ML-r²SCAN gives GaLa on amorphous ZrO2 with 2 O/nm² between them (remark: a learned potential made the glass) an unrelaxed W_sep of 3.60 J m-2.
ML-r²SCAN gives a crystalline TiWBi2/HfO2 gate stack (remark: a learned potential made the glass) an unrelaxed W_sep of 0.88 J m-2.
ML-r²SCAN gives a Hf3Mn/SiO2 gate stack (remark: a learned potential made the glass) an unrelaxed W_sep of 3.05 J m-2.
ML-r²SCAN gives a RuTa/Al2O3 gate stack, interfacial oxygen 7 nm⁻² (remark: a learned potential made the glass) an unrelaxed W_sep of 2.23 J m-2.
ML-r²SCAN gives a largely disordered Ag3Ru/Al2O3 gate stack (remark: a learned potential made the glass) an unrelaxed W_sep of 0.93 J m-2.
ML-r²SCAN predicts that a Co3Mo/HfSiO4 gate stack (remark: a learned potential made the glass) has an unrelaxed W_sep of 1.31 J m-2.
ML-r²SCAN predicts that a largely disordered La3Ir/ZrO2 gate stack (remark: a learned potential made the glass) has an unrelaxed W_sep of 4.13 J m-2.
ML-r²SCAN predicts that a V3Nb/ZrO2 gate stack, interfacial oxygen 4.5 nm⁻² (remark: a learned potential made the glass) has an unrelaxed W_sep of 3.59 J m-2.
ML-r²SCAN gives a crystalline VC/HfO2 gate stack (remark: a learned potential made the glass) an unrelaxed W_sep of 1.23 J m-2.
ML-r²SCAN gives a largely disordered Ni3Hf/HfSiO4 gate stack, interfacial oxygen 2 nm⁻² (remark: a learned potential made the glass) an unrelaxed W_sep of 2.63 J m-2.
ML-r²SCAN predicts that a crystalline HfNbC2/Al2O3 gate stack, interfacial oxygen 7 nm⁻² (remark: a learned potential made the glass) has an unrelaxed W_sep of 1.88 J m-2.
ML-r²SCAN predicts that a crystalline PdZrC2/HfO2 gate stack (remark: a learned potential made the glass) has an unrelaxed W_sep of 1.95 J m-2.
ML-r²SCAN predicts that a Pt3Ag/ZrO2 gate stack (remark: a learned potential made the glass) has an unrelaxed W_sep of 1.21 J m-2.
ML-r²SCAN gives an Os3Bi/ZrO2 gate stack (remark: a learned potential made the glass) an unrelaxed W_sep of 0.19 J m-2.
ML-r²SCAN gives a crystalline Ag3Ta/Al2O3 gate stack, interfacial oxygen 7 nm⁻² (remark: a learned potential made the glass) an unrelaxed W_sep of 2.80 J m-2.
ML-r²SCAN predicts that a largely disordered LuW/ZrO2 gate stack (remark: a learned potential made the glass) has an unrelaxed W_sep of 4.92 J m-2.
ML-r²SCAN predicts that BaTi on amorphous SiO2 (remark: a learned potential made the glass) has an unrelaxed W_sep of 2.69 J m-2.
ML-r²SCAN gives a largely disordered LuV/Al2O3 gate stack, interfacial oxygen 4.5 nm⁻² (remark: a learned potential made the glass) an unrelaxed W_sep of 3.53 J m-2.
ML-r²SCAN predicts that AlMo on amorphous HfSiO4 (remark: a learned potential made the glass) has an unrelaxed W_sep of 1.15 J m-2.
ML-r²SCAN predicts that a Ru3Rh/ZrO2 gate stack, interfacial oxygen 4.5 nm⁻² (remark: a learned potential made the glass) has an unrelaxed W_sep of 2.16 J m-2.
ML-r²SCAN predicts that a ZnSi/Al2O3 gate stack (remark: a learned potential made the glass) has an unrelaxed W_sep of 1.17 J m-2.
ML-r²SCAN gives a Be3Ni/ZrO2 gate stack (remark: a learned potential made the glass) an unrelaxed W_sep of 3.32 J m-2.
ML-r²SCAN gives an AlCa/SiO2 gate stack (remark: a learned potential made the glass) an unrelaxed W_sep of 2.19 J m-2.
ML-r²SCAN predicts that a La3Au/HfO2 gate stack (remark: a learned potential made the glass) has an unrelaxed W_sep of 3.12 J m-2.
ML-r²SCAN gives a LaSn/HfO2 gate stack, interfacial oxygen 2 nm⁻² (remark: a learned potential made the glass) an unrelaxed W_sep of 2.93 J m-2.
ML-r²SCAN gives a largely disordered Y3Ti/Al2O3 gate stack, interfacial oxygen 7 nm⁻² (remark: a learned potential made the glass) an unrelaxed W_sep of 3.11 J m-2.
ML-r²SCAN predicts that a crystalline W3VN4/HfO2 gate stack (remark: a learned potential made the glass) has an unrelaxed W_sep of 2.12 J m-2.
ML-r²SCAN predicts that largely disordered CaNb on amorphous ZrO2 (remark: a learned potential made the glass) has an unrelaxed W_sep of 4.07 J m-2.
ML-r²SCAN gives largely disordered AlBa on amorphous HfSiO4 (remark: a learned potential made the glass) an unrelaxed W_sep of 2.29 J m-2.
ML-r²SCAN gives a Mo3Y/SiO2 gate stack (remark: a learned potential made the glass) an unrelaxed W_sep of 2.40 J m-2.
ML-r²SCAN predicts that a crystalline Mo3NbC4/HfO2 gate stack, interfacial oxygen 7 nm⁻² (remark: a learned potential made the glass) has an unrelaxed W_sep of 2.62 J m-2.
ML-r²SCAN predicts that a largely disordered CuAl/HfO2 gate stack, interfacial oxygen 4.5 nm⁻² (remark: a learned potential made the glass) has an unrelaxed W_sep of 3.73 J m-2.